Learned estimates of DFT results for possibly hypothetical materials (not simulated directly):

1. CaLuSc3O7 (space group P-1, no. 2): ML-DFT-HSE06 estimated bandgap energy 5.5 eV
2. NiSrO4 (space group P4/nbm): ML-DFT-HSE06 estimated bandgap energy 2.2 eV